These calculated values have been blurred a little, so none is exact.

Here the energy of segregation per defect for a Σ3(112) grain boundary in Cu with its roomy atom taken out, in a 2-fold cell is given by approximate r²SCAN (VASP, on a learned potential's structure, cutoff ev: 450, mesh ang: 32) as 0.1 eV.
The short answer is that the approximate r²SCAN (Ansatz, relaxing) energy of segregation per defect for a Σ9(221) grain boundary in Cu with C at interstitial sites 1 and 3, O at the loose substitutional site and S at the tight substitutional site is -0.67 eV.
Note on a Σ5(210) boundary in Cu with C segregated interstitially at both position 1 and position 2: energy of segregation per defect with approximate r²SCAN (VASP, on a learned potential's structure, cutoff ev: 450, grain ang: 14, mesh ang: 48, relaxed ang: 9) is -1.29 eV.
The energy of segregation per defect that approximate r2SCAN assigns to a Σ17(410) grain boundary in copper containing an interstitial oxygen impurity at site 1 is about -0.78 eV.
In approximate r2SCAN, the energy of segregation per defect associated with the Ru(10-11) GB with O_i at site 2 is about -1.72 eV.
Next is a (20-23) grain boundary in Ru with interstitial O at sites 1 and 3 and substitutional O at the loose site, where approximate LDA (VASP, on a learned potential's structure) puts the energy of segregation per defect at -1.85 eV.
Result for a Σ9(221) cobalt bicrystal with sulfur occupying grain-boundary interstice 1, approximate r2SCAN level, energy of segregation per defect: -0.89 eV.
Here the energy of segregation per defect for the Σ3(112) rhodium grain boundary containing sulfur in interstice 1 and chlorine in interstice 3 is given by approximate HSE06 (Ansatz, on a learned potential's structure, mesh ang: 21) as about -1.5 eV.
The table lists the approximate r²SCAN (Ansatz, relaxing) energy of segregation per defect for the Ru (11-22) GB with C interstitials at sites 2 and 3 as -0.8 eV.
Turning to a Σ5(310) GB in Cu with interstitial C at site 1, the approximate r²SCAN (VASP, on a learned potential's structure, cutoff ev: 450, mesh ang: 64) energy of segregation per defect amounts to about -0.77 eV.
The energy of segregation per defect that approximate r2SCAN assigns to a (10-12) GB in Ru (2× supercell) with interstitial C at site 3 and B substituting for Ru at the expanded site is about -0.5 eV.
Our approximate r²SCAN (Ansatz, on a learned potential's structure, mesh ang: 32) estimate of the energy of segregation per defect for the Ru(20-23) GB with O_i at site 3 is -1.15 eV.
The approximate r²SCAN (Ansatz, on a learned potential's structure, mesh ang: 24) prediction for the energy of segregation per defect of the S-decorated Σ3(111) GB in Mo (interstitial position 1) is about -2.0 eV.
Checked the approximate HSE06 (Ansatz, on a learned potential's structure, mesh ang: 24) energy of segregation per defect for a Σ11(113) Ir GB with H inserted interstitially at position 1 and got about -0.33 eV.
The energy of segregation per defect for a Cu Σ11(113) GB with a vacancy at the compressed site (2× supercell), according to approximate r²SCAN (VASP, on a learned potential's structure, cutoff ev: 450, mesh ang: 56), is about -0.3 eV.
[approximate r2SCAN] The energy of segregation per defect for a Cu Σ3(111) grain boundary with O at interstitial site 1 (2-fold supercell) is -0.70 eV.
